Surrogate-model predictions

monoclinic HfO2 (P21/c), Li-Li pair (Li_i–Li_i) | ML-HSE06 | binding energy of the complex (n-type limit, E_F = E_c, > 0 is attractive) 0.21 eV
theta-Al2O3 (C2/m), Re on Al's site next to Sc on Al's site | estimated HSE06 | binding energy of the complex (Re_Al^•• + Sc_Al^× ⇌ (Re_Al–Sc_Al)^••, > 0 is attractive) 0.02 eV
4H-SiC, Te-P pair (Te_Si–P_Si) | ML-estimated HSE06 (remark: shallow levels aren't counted) | acceptor ionization energy (0/-) 3.12 eV
wurtzite GaN (P63mc), C on Ga's site next to interstitial Ga | surrogate HSE06 (remark: shallow levels aren't counted) | (2+/+) thermodynamic transition level above the valence band edge 2.48 eV
monoclinic ZrO2, Nb diffusing interstitially, charge state +2 | ML-predicted r2SCAN | migration barrier 2.55 eV
ZnTe (F-43m), Zr migration by the interstitial mechanism, zinc-blende, charge +1 | estimated HSE06 | migration barrier 1.64 eV
α-quartz SiO2, P-As pair (P_Si–As_O) | estimated HSE06 | binding energy of the complex (As_O^× + P_Si^• ⇌ (As_O–P_Si)^•, > 0 is attractive) 0.79 eV
diamond cubic Si (Fd-3m), P on Si's site next to interstitial Co | surrogate HSE06 | binding energy of the complex (n-type limit, E_F = E_c, > 0 is attractive) 0.24 eV
cubic BAs (F-43m), Mg-C pair (Mg_B–C_As) | ML-estimated HSE06 | binding energy of the complex (n-type limit, E_F = E_c, > 0 is attractive) 0.2 eV
anatase TiO2, Re diffusing interstitially, charge state +1 | ML-estimated r2SCAN | migration barrier 1.82 eV